Approximate values from a learned model for materials that may not exist (not first-principles results).

Compound  Symmetry  System  Functional  Formation energy of the unrelaxed defect [eV]
RhIr3  Pm-3m  neutral Ir vacancy, Ir-rich  ML-r2SCAN  1.97
BaAg3As2  C2/m  neutral Ag vacancy, Ag-rich  ML-r2SCAN  0.53
Mg2InN  Cmcm  neutral In vacancy, In-rich  ML-r2SCAN  1.05
CdZnSe2  P-4m2  neutral Cd vacancy, Cd-rich  ML-r2SCAN+rVV10  3.97
ZnI2  I41/acd  neutral Zn vacancy, Zn-rich  ML-r2SCAN+rVV10  3.49
SrBiCuS3  P2_1/m, #11  neutral missing sulfur atom (V_S), S-rich  ML-r2SCAN+rVV10  3.03
Ra2PoO4  I4/mmm  neutral Po vacancy, Po-rich  ML-r2SCAN  5.4
Ta3In  Immm  neutral Ta vacancy, Ta-rich  ML-r2SCAN  2.52